Rough figures, taken from calculations and perturbed at random

At the approximate r2SCAN meta-GGA level, vacancy-assisted diffusion of substitutional Cl on O sites in monoclinic zirconium oxide (q = +3) shows a barrier to migration along the (1 0 0) plane of 1.88 eV.

According to approximate HSE06 hybrid DFT, the Al-C pair (Al(Si)–C(i)) in 4H-carborundum (space group P63mc) has a (−/2−) defect level above the top of the valence band of 3.16 eV.

At the approximate HSE06 hybrid DFT level, Zr on Hf's site next to a vacancy of Hf in monoclinic HfO2 (space group P21/c) (remark: the host may rearrange around Zr_Hf–v_Hf(-1); Zr_Hf–v_Hf(-4) may not be converged) shows a (−/4−) defect level above the top of the valence band of 2.31 eV.

According to approximate HSE06 hybrid DFT, the O-N pair (O(N)–N(i)) in gallium(III) nitride (remark: the host may rearrange around O_N–N_i(+1)) has a donor ionization energy (+/0) of 1.71 eV.